{"formula": "RbFH2SO3", "sg": "Pbca", "xc": "ML-DFT-r2SCAN", "hole mass [m_e]": 21.6}
{"formula": "CsRbZn2As2", "sg": "P-3m1", "xc": "ML-r2SCAN+rVV10", "hole mass [m_e]": 0.39}
{"formula": "C13H14N3O4As", "sg": "C2", "xc": "ML-r2SCAN+rVV10", "hole mass [m_e]": 9.6}
{"formula": "GaTaKBr2Cl4", "sg": "I4/mmm", "xc": "ML-r2SCAN+rVV10", "hole mass [m_e]": 3.7}
{"formula": "Cs2PbW3O12", "sg": "C2", "xc": "ML-DFT-r2SCAN", "hole mass [m_e]": 4.4}
{"formula": "C6H6O4", "sg": "P21/m", "xc": "ML-r2SCAN+rVV10", "hole mass [m_e]": 4.7}
{"formula": "Ho2GeO5", "sg": "P21/c", "xc": "ML-DFT-r2SCAN", "hole mass [m_e]": 4.0}
{"formula": "Li8In5GaP24", "sg": "R3m", "xc": "ML-DFT-r2SCAN", "hole mass [m_e]": 0.78}
{"formula": "MgNaKP2O7", "sg": "P-1", "xc": "ML-DFT-r2SCAN", "hole mass [m_e]": 8.7}
{"formula": "HgCo3TiLi4O10", "sg": "P-1", "xc": "ML-r2SCAN+U", "hole mass [m_e]": 3.2}
{"formula": "AlLaMgO4", "sg": "I4mm", "xc": "ML-DFT-r2SCAN", "hole mass [m_e]": 1.63}
{"formula": "Na4(SeO4)2·3H2O", "sg": "Fdd2", "xc": "ML-DFT-r2SCAN", "hole mass [m_e]": 28.4}
{"formula": "KSbI3", "sg": "Pbcn", "xc": "ML-r2SCAN+U+rVV10", "hole mass [m_e]": 1.51}
{"formula": "B10H8N2As", "sg": "P-1", "xc": "ML-r2SCAN+rVV10", "hole mass [m_e]": 5.8}
{"formula": "SnLiKCl6", "sg": "P312", "xc": "ML-r2SCAN+rVV10", "hole mass [m_e]": 11.2}
{"formula": "LiRbSeO3", "sg": "P42/mcm", "xc": "ML-r2SCAN+rVV10, averaged at 300 K", "mean hole mass [mₑ]": 3.8}